ML estimates for possibly hypothetical materials (not simulated directly)

compound & method & remark & ideal work of separation [J/m2] \\
\hline
two-layer YSe$_{3}$ & ML-r2SCAN+rVV10 & this method failed a lab check & 0.372 \\
two-layer AlGeTe$_{3}$ & ML-r2SCAN+rVV10 & this method failed a lab check & 0.249 \\
two-layer BaSbSe$_{2}$F & ML-r2SCAN+rVV10 & this method failed a lab check & 0.332 \\
two-layer iodine (group 64) & ML-r2SCAN+rVV10 & this method failed a lab check & 0.235 \\
two-layer BaCNSBr(H$_{2}$O) & ML-r2SCAN+rVV10 & this method failed a lab check & 0.510 \\
two-layer PRuSe$_{4}$ & ML-r2SCAN+rVV10 & this method failed a lab check & 0.308 \\
two-layer YNI & ML-r2SCAN+rVV10 & this method failed a lab check & 0.233 \\
two-layer CrGaSe$_{3}$ & ML-r2SCAN+rVV10 & this method failed a lab check & 0.279 \\
two-layer AuReS$_{4}$ & ML-r2SCAN+rVV10 & this method failed a lab check & 0.258 \\
two-layer MnAs$_{2}$F$_{12}$ & ML-r2SCAN+rVV10 & this method failed a lab check & 0.243 \\
two-layer Mn$_{2}$PSe$_{2}$ & ML-r2SCAN+rVV10 & this method failed a lab check & 0.372 \\
two-layer SO$_{2}$ & ML-r2SCAN+rVV10 & this method failed a lab check & 0.193 \\
two-layer AgAlP$_{2}$Se$_{6}$ & ML-r2SCAN+rVV10 & this method failed a lab check & 0.257 \\
two-layer FeTe & ML-r2SCAN+rVV10 & this method failed a lab check & 0.324 \\
two-layer CuC$_{6}$N$_{6}$H$_{4}$O$_{2}$ & ML-r2SCAN+rVV10 & this method failed a lab check & 0.263 \\
bilayer TaMn2Te3 & ML-r2SCAN+rVV10 & this method failed a lab check & 0.333 \\